# A fitted model's guesses (not simulated directly)

1. AsH2KO2(100) surface in C2/c, no. 15, from the bulk band edges: ML-r²SCAN valence band maximum below the vacuum level 5.24 eV
2. MnO4Y2(110) surface in I4/mmm, no. 139, from the bulk band edges: ML-r2SCAN+U valence band maximum below the vacuum level 4.25 eV
3. barium titanate/sodium tantalate on a (001) SrTiO3 substrate: an ML model of a dielectric-dependent hybrid + SOC (remark: this method failed a lab check) conduction band lineup (second layer measured from the first layer) 0.53 eV
4. Ti4Rh2In5 in P2/m, (211) surface: an ML model of the study of adsorption in HSE06+D4 (starting from r2SCAN+rVV10's structures) ΔE_S* (HSE06+D4) -2.56 eV
5. orthorhombic calcium orthostannate (010)/cubic beryllium sulfide (110) heterostructure: ML-r2SCAN+rVV10 with HSE06 band edges valence band lineup (film measured from the substrate) -1.62 eV
6. Cr2IrRu3Sc3 in P-62m, no. 189: ML-r²SCAN bulk elastic modulus 160 GPa
7. a-Si–Nb–Al–O–N (14.5 at.% Si, 11.3 at.% Nb, 9.5 at.% Al, 51.1 at.% O and 13.6 at.% N): ML-r2SCAN+rVV10 (remark: a learned potential made the glass) density 3.52 g/cm^3
8. HgS3Se3Zn5 in Pmm2, no. 25, Ga replacing Hg, in the growth environment that most promotes this defect: ML-r2SCAN+rVV10 with HSE06 band edges (remark: further charges may be stable) midgap formation energy 0.06 eV